Surrogate-model predictions for real and hypothetical materials (not simulated directly):

With ML-r2SCAN+rVV10 with HSE06 band edges, we obtain for the ZnAl2O4(001)/AgMg(110) interface an electron barrier of 1.72 eV.

With ML-r2SCAN+rVV10 with HSE06 band edges, we obtain for Au(001) on Y2SiO5(−111) (X2 oxyorthosilicate structure) an electron barrier of 3.73 eV.

Calculations on the LiF(110)/Nb(110) interface with ML-r2SCAN+rVV10 with HSE06 band edges yield an electron barrier of 4.94 eV.

Calculations on the ZnWO4(010)/Rh(111) interface with ML-r2SCAN+rVV10 with HSE06 band edges yield an electron barrier of 0.81 eV.

Calculations on the Sr-ended SrZrO3(010)/Al3Sc(111) interface with ML-r2SCAN+rVV10 with HSE06 band edges yield an electron barrier of 1.08 eV.

With ML-r2SCAN+rVV10 with HSE06 band edges, we obtain for the YPO4(100)/TiAl(101) interface an electron barrier of 3.06 eV.

Calculations on the Mg-ended KMgF3(001)/Ce(111) interface with ML-r2SCAN+rVV10 with HSE06 band edges yield an electron barrier of 2.70 eV.

With ML-r2SCAN+rVV10 with HSE06 band edges, we obtain for the La2SiO5(100)/Al(111) interface an electron barrier of 1.89 eV.